In(001) contact to single-layer ZrNCl; ML-r²SCAN+rVV10 with HSE06 band edges (remark: this method failed a lab check); Schottky barrier Φn: 0.18 eV
Rb2HfTeO6 (P1), interstitial Co; an ML model of the study of a defect (r²SCAN, against HSE06's band edges) (remark: further charges may be stable); defect formation energy for a midgap Fermi level, minimized over the allowed atomic chemical potentials: 1.79 eV
amorphous W40Nb33Ba27 oxide; ML-DFT (r2SCAN) (remark: a learned potential made the glass); zero-frequency dielectric constant: 12.2
rhombohedral Ag2YScO4 (R-3m), temperature: 300; ML-DFT (r2SCAN); Tr(κL)/3 of the isotopically pure material at 300 K (BTE, r2SCAN functional): 12.4 W/m·K
Co5Pd5Rh2Se24 (C2/m); ML-r²SCAN+rVV10; predicted bandgap: 0.00 eV
tetragonal Yb3Rh (P42/mcm); ML-DFT (r2SCAN); intraband plasma frequency: 1.93 eV
MgPd3P2 (C2/m); ML-DFT (r2SCAN); intraband plasma frequency: 3.12 eV
Rb5Y2Si4O13F (P21/m), O on F's site; ML-r²SCAN with HSE06 band edges (remark: further charges may be stable); acceptor level (0/−) above Ev: 1.84 eV